## crystalline HfWC2/a-HfSiO4 gate stack
ML-r2SCAN results
remark: a learned potential made the glass; this method failed a lab check
Φ_m,eff: 4.25 eV

## amorphous Ga–Sn–Ge–S (16 at.% Ga, 11 at.% Sn, 11 at.% Ge and 62 at.% S)
ML-HSE06 results
remark: a learned potential made the glass
predicted band gap E_g excluding band-tail states: 2.62 eV

## monolayer PtS2 on As(0001)
ML-r2SCAN+rVV10 with HSE06 band edges results
remark: this method failed a lab check
Φ_Bn: 0.43 eV

## GaAsP (P content 56.25%)–AlAsP (P content 31.25%) heterointerface, strained to GaP (001)
ML-HSE06+SOC results
remark: this method failed a lab check
CBO (AlAs0.6875P0.3125 − GaAs0.4375P0.5625): -0.57 eV

## Bi4Ta2O11 in P-1, W-for-Ta substitution
ML-HSE06 results
remark: further charges may be stable
transition level ε(+/0) measured from the VBM: 2.97 eV

## VZnC in P-1
ML-r2SCAN results
electrical resistivity at 300 K: 36.3 uOhm cm

## cubic Au(110) deposited on hexagonal LaCu2(0001)
ML-r2SCAN+rVV10 results
remark: this method failed a lab check
ideal work of separation: 3.11 J/m²

## Sc3AlN4 in Immm, (101) face
ML-PBEsol results
surface energy γ: 1.57 J/m²

## amorphous TaZrOx (Ta:Zr = 83:17)
ML-r2SCAN+rVV10 results
remark: a learned potential made the glass
mass density: 7.27 g/cm³

## Fm-3m NdSe(100) on Pnma SrCO3(001)
ML-r2SCAN+rVV10 with HSE06 band edges results
remark: this method failed a lab check; 4f levels left out
Φ_Bn: 0.80 eV

## In0.9375Ga0.0625P/GaP on GaP(001)
ML-HSE06+SOC results
remark: this method failed a lab check
CBO (GaP − In0.9375Ga0.0625P): 0.48 eV

## amorphous Ge–As–Se (30 at.% Ge, 9 at.% As and 61 at.% Se)
ML-r2SCAN results
remark: a learned potential made the glass
total dielectric constant (electronic + ionic): 9.9

## amorphous Y49Al24B16Si11 oxide
ML-r2SCAN results
remark: a learned potential made the glass
total dielectric constant (electronic + ionic): 12.2

## orthorhombic ZnO2H2(001) deposited on monoclinic PbTi3O7(100)
ML-r2SCAN+rVV10 with HSE06 band edges results
VBO (ZnO2H2 − PbTi3O7): -1.39 eV

## NiCrSe2 in P21/c
ML-r2SCAN+rVV10 results
bulk modulus K: 38.4 GPa

## amorphous Bi0.62La0.21Si0.17Ox
ML-r2SCAN results
remark: a learned potential made the glass
total dielectric constant (electronic + ionic): 21.6

## BaSr2Au2 in P2_1/m, Au and Sr on each other's sites, charge: 0
ML-r2SCAN results
energy cost of swapping two nearby atoms: 2.11 eV

## Ir2HfSi in Cmcm, (021) face
ML-r2SCAN results
WF: 4.16 eV

## MnZn7In4Cu4S16 in C2/c
ML-r2SCAN results
high-frequency dielectric constant ε_∞ (r2SCAN): 6.86

## stack with a mixed oxide of cesium (75%) and lead (25%) between amorphous SiO2 and amorphous HfO2
ML-r2SCAN results
remark: a learned potential made the glass; this method failed a lab check; the HfO2 is largely crystalline
change in threshold voltage: -1.960 V

## Ar in Fm-3m
ML-r2SCAN+rVV10 results
predicted band gap: 7.71 eV

## In0.125Ga0.875As0.5P0.5–InAlP (In content 12.5%) heterointerface, strained to Si0.75Ge0.25 (001)
ML-HSE06+SOC results
remark: this method failed a lab check
CBO (In0.125Al0.875P − In0.125Ga0.875As0.5P0.5): -0.36 eV

## AlGaSb (Al content 43.75%)–In0.3125Al0.6875As0.5Sb0.5 heterointerface, strained to In0.81Al0.19As (001)
ML-HSE06+SOC results
remark: this method failed a lab check
VBO (Al0.4375Ga0.5625Sb − In0.3125Al0.6875As0.5Sb0.5): 0.46 eV

## Pd2PtGa in Fmmm, (012) face
ML-r2SCAN results
surface energy γ: 1.52 J/m²

## Tc4Si3 in C2/m, (010) face
ML-r2SCAN results
surface energy γ: 2.10 J/m²

## GaVO4 in C2/m, (11-2) face
ML-r2SCAN results
adsorption energy E_ads of H at the r2SCAN level: -0.81 eV

## Al5Se8 in C2/m
ML-r2SCAN results
shear modulus: 21.5 GPa

## MgS–AlGaAs (Al content 81.25%) heterointerface, strained to InP (001)
ML-HSE06+SOC results
remark: this method failed a lab check
CBO (Al0.8125Ga0.1875As − MgS): -0.32 eV

## SrSOTe in P6_3mc
ML-HSE06+D3 results
predicted band gap: 1.65 eV

## largely disordered Cr3Zr on amorphous Al2O3 with 4.5 O/nm² between them
ML-r2SCAN results
remark: a learned potential made the glass; this method failed a lab check
Φ_m,eff: 3.75 eV

## TiCo3/Ga2AsP(001)
ML-r2SCAN with HSE06 band edges results
remark: this method failed a lab check
Φ_Bn: 0.96 eV

## cubic Na2Se(111) deposited on cubic CaF2(110)
ML-r2SCAN+rVV10 with HSE06 band edges results
VBO (Na2Se − CaF2): 4.53 eV